Predictions of a model fitted to DFT for real and hypothetical materials (not first-principles results):

Formula & Space group & Case & Theory & Remark & Result \\
\hline
Ge16 Re7 W1 & P222, #16 & (011) facet & ML-RPBE & - & ΔE_N (RPBE) 0.0 eV \\
Fe3 Ni1 & P4/mmm, #123 & neutral nickel vacancy, Ni-rich & ML-r²SCAN & - & formation enthalpy 1.9 eV \\
film of Mg (10$\bar{1}$0) on Sc$_{2}$O$_{2}$S (0001) & - & - & ML-r2SCAN+rVV10 with HSE06 band edges & this method failed a lab check & electron Schottky barrier 0.4 eV \\
Ta$_{3}$Ir on top of amorphous ZrO$_{2}$ & - & - & ML-r²SCAN & a learned potential made the glass; this method failed a lab check & effective work function of the metal on the dielectric 4.0 eV \\
As1 Cs1 H4 N2 O2 & Cm, #8 & - & ML-HSE06 & - & high-frequency relative permittivity 2.6 \\
K4SiS4 & Pnma & - & ML-r2SCAN+rVV10 & - & static k value 7 \\
Br6 K1 Na1 Te1 & P312, #149 & - & ML-r2SCAN+rVV10 & - & m$_{e}$* 1.7 m0 \\
Sr7MnTaW7O32 & P1 & - & ML-r2SCAN+U & - & heat of formation -2.8 eV/atom \\